Estimated by a model fitted to DFT

Crystal, Symmetry, System, Functional, Result
diamond, -, N atom at an interstitial site beside Ge in place of one C atom, ML-estimated HSE06, binding energy of the +1 complex 0.53 eV
HfZrO4, Pc, "B at a Zr site paired with an Y atom occupying a Zr site, an ordered alloy", ML-HSE06, charge-conserving binding energy for B_Zr(+1) + Y_Zr(0) → B_Zr–Y_Zr(+1) 1.25 eV
cubic Y2O3, Ia-3, Hf_Y-Cl_i complex, surrogate HSE06, binding energy (positive if they attract) (Hf_Y(+1) + Cl_i(0) → Hf_Y–Cl_i(+1)) 0.19 eV
c-In2O3, -, Al_In substitution next to sulfur replacing an oxygen atom, ML-estimated HSE06, binding energy (attraction positive) for Al_In(0) + S_O(+4) → Al_In–S_O(+4) 1.15 eV
HfO2, Pca21, first-neighbour pair formed by the F-on-O substitution and interstitial Co, ML-estimated HSE06, equilibrium binding energy at mid-gap -0.12 eV
zinc-blende GaP, -, nearest-neighbour configuration of a single O atom replacing P and Sn occupying one Ga site, estimated HSE06, binding energy of the complex formed via O_P(-1) + Sn_Ga(+1) → O_P–Sn_Ga(0) 1.34 eV
Si-I, -, complex of As on the Si site and a Cu interstitial, ML-HSE06, binding energy for all-neutral constituents 0.43 eV
h-BN, P63/mmc, Hf_B-W_B complex, ML-HSE06, binding energy (positive if they attract) (Hf_B(+1) + W_B(+3) → Hf_B–W_B(+4)) -1.64 eV
α-Al2O3, -, single Cl atom replacing O next to an extra F atom between lattice sites, ML-HSE06, binding energy (positive if they attract) (Cl_O(+1) + F_i(-1) → Cl_O–F_i(0)) 1.05 eV
4H-SiC, -, Sb on Si's site next to interstitial K, ML-estimated HSE06, binding energy with the Fermi level at the conduction band's bottom 0.09 eV
hexagonal La2O3, P-3m1, Be substituting for La paired with K substituting for La, surrogate HSE06, binding energy (positive if they attract) (Be_La(+1) + K_La(0) → Be_La–K_La(+1)) 1.29 eV
monoclinic ZrO2, P21/c, 1NN complex of Y occupying one Zr site with the Cl_i defect, estimated HSE06, neutral complex dissociation energy 2.48 eV